La4Ni3Mg (Pmm2)
functional: ML-DFT (r2SCAN)
daylight through a 10 nm film: 23.6 %

SrGaO (P21/m)
functional: ML-DFT (r2SCAN)
daylight through a 10 nm film: 49.2 %

Zr2Co17Si3Ni46Ag2 (I4/mmm)
functional: ML-DFT (r2SCAN)
daylight through a 10 nm film: 19.1 %

LaYFe2Bi2Pd9 (Pmc21)
functional: ML-DFT (r2SCAN)
daylight through a 10 nm film: 22.4 %